Estimated by a model fitted to DFT

R-3m Ba3Nb2O8(0001) with a P63/mmc ZrNi3(0001) overlayer | surrogate r2SCAN+rVV10 (remark: this method failed a lab check: work of separation) | work of separation (WoS) 0.93 J/m^2
F-43m GaAs(100) with a Fd-3m LaRh2(100) overlayer | surrogate r2SCAN+rVV10 (remark: this method failed a lab check: work of separation) | work of separation (WoS) 3.44 J/m^2
P213 CoSi(110) on Pm-3n Mo3Si(110) | surrogate r2SCAN+rVV10 | work of separation (WoS) 4.76 J/m^2
R-3m AgScO2(01-12) with a P6/mmm ZrB2(10-11) overlayer | surrogate r2SCAN+rVV10 (remark: this method failed a lab check: work of separation) | work of separation (WoS) 2.04 J/m^2